Mg0.9375Cd0.0625S/GaSb0.375As0.625 grown on In0.28Al0.72As(001) by ML-HSE06 with spin–orbit coupling (remark: this method failed a lab check) -> ΔEc (GaAs0.625Sb0.375 relative to Cd0.0625Mg0.9375S) -0.5 eV
GaSb0.25As0.75/In0.1875Al0.0625Ga0.75As grown on GaAs(001) by ML-HSE06 with spin–orbit coupling (remark: this method failed a lab check) -> ΔEc (In0.1875Al0.0625Ga0.75As relative to GaAs0.75Sb0.25) -0.2 eV
InAs/Ge0.4375Si0.5625 grown on InAs(001) by ML-HSE06 with spin–orbit coupling (remark: this method failed a lab check) -> ΔEc (Si0.5625Ge0.4375 relative to InAs) 0.1 eV
Cd0.1875Mg0.8125S0.6875Te0.3125/GaAs0.4375Sb0.5625 on GaSb(001) by ML-HSE06 with spin–orbit coupling (remark: this method failed a lab check) -> ΔEc (GaAs0.4375Sb0.5625 relative to Cd0.1875Mg0.8125S0.6875Te0.3125) -0.6 eV